{"compound": "P212121 As2O5(100) on C2 BaTi2O5(10-1)", "method": "ML-r2SCAN+rVV10 with HSE06 band edges", "valence offset (film less substrate) [eV]": -1.70}
{"compound": "TlYSeS", "space_group": "P63mc, hexagonal", "method": "ML-DFT-r2SCAN", "shear modulus [GPa]": 24.0}
{"compound": "a-Si0.57Al0.43O1.32N0.31", "method": "ML-r2SCAN+rVV10", "remark": "a learned potential made the glass", "Young's modulus [GPa]": 125}
{"compound": "nickel monoaluminide (110) on copper aluminum oxide (01−12)", "method": "ML-r2SCAN+rVV10 with HSE06 band edges", "electron barrier [eV]": 1.75}
{"compound": "PtP2 (110)", "space_group": "C2/c, monoclinic", "system": "from the bulk band edges", "method": "ML-DFT-HSE06", "ionization energy [eV]": 5.39}
{"compound": "La2Hf12Mg4Rh3", "space_group": "Immm, orthorhombic", "method": "ML-DFT-r2SCAN", "bulk modulus [GPa]": 85}
{"compound": "amorphous 72.7Al2O3·9.1Bi2O3·18.2SiO2", "method": "ML-r2SCAN+rVV10", "remark": "a learned potential made the glass", "Young's modulus [GPa]": 132}
{"compound": "Pbcn W2C(101) on C2/c SrGeO3(10-1)", "method": "ML-r2SCAN+rVV10 with HSE06 band edges", "remark": "this method failed a lab check", "electron barrier [eV]": 0.76}
{"compound": "tungsten disulfide monolayer supported on CuZn (110)", "method": "ML-r2SCAN+rVV10", "unrelaxed work of separation [J/m²]": 0.53}
{"compound": "Nb2Se2S", "space_group": "P21/m, monoclinic", "method": "ML-DFT-r2SCAN", "formation energy [eV/atom]": -1.10}
{"compound": "Ru2CrSi", "space_group": "Fm-3m", "system": "interstitial H", "method": "ML-r2SCAN with HSE06 band edges", "remark": "further charges may be stable", "transition level above valence band (0/-1) [eV]": 0.74}
{"compound": "Mo3S4/indium arsenide (001) Schottky contact", "method": "ML-DFT-r2SCAN", "interface energy [J/m²]": 0.64}
{"compound": "amorphous Bi47S37Te16", "method": "ML-r2SCAN with HSE06's shift", "remark": "a learned potential made the glass; this method failed a lab check", "predicted Tauc gap [eV]": 1.08}
{"compound": "Na6Li6Zr4S7O7", "space_group": "P-1, triclinic", "method": "ML-r2SCAN+rVV10", "shear modulus [GPa]": 41.6}
{"compound": "BaSc4Si5O17", "space_group": "I222, orthorhombic", "method": "ML-DFT-r2SCAN", "mean electron effective mass [m_e]": 8.4}
{"compound": "K2Na3In2F11", "space_group": "Fm-3m, cubic", "method": "ML-DFT-r2SCAN", "hole mass [m_e]": 13.4}